Surrogate-model predictions

compound	symmetry	system	theory	remark	result
beta-Si3N4	-	first-neighbour pair formed by a single Na atom replacing Si and Ta substituting for Si	ML-HSE06	shallow levels aren't counted	transition level for 0/-1 relative to the VBM 1.75 eV
cubic Y2O3	Ia-3	In_Y-Zn_Y complex	ML-estimated HSE06	shallow levels aren't counted	ε(-1/-3) above the valence band maximum 5.33 eV
4H-SiC	-	nearest-neighbour configuration of Sb occupying one C site and the Si vacancy	surrogate HSE06	shallow levels aren't counted	(+2/+1) level measured from the valence band maximum 0.42 eV
diamond cubic Si	Fd-3m	Pt on Si's site next to interstitial vanadium (V, which isn't a vacancy)	ML-predicted HSE06	shallow levels aren't counted	transition level above valence band (+1/0) 0.62 eV
zinc-blende ZnTe	-	Na at an interstitial site in the first coordination shell of P on the Zn sublattice	surrogate HSE06	shallow levels aren't counted	ε(+2/0) − E_V 0.81 eV
α-quartz SiO2	-	nearest-neighbor pair of a V_Si vacancy and substitutional Sn on the Si sublattice	ML-estimated HSE06	shallow levels aren't counted	transition level above valence band (-2/-4) 5.72 eV
antiferrodistortive SrTiO3	-	Ge_Sr-Mg_Ti pair	ML-predicted HSE06	shallow levels aren't counted	transition level above valence band (+2/0) 0.76 eV
C	Fd-3m	Al on C's site next to interstitial N	estimated HSE06	shallow levels aren't counted	thermodynamic 0/-1 level above the valence band 3.18 eV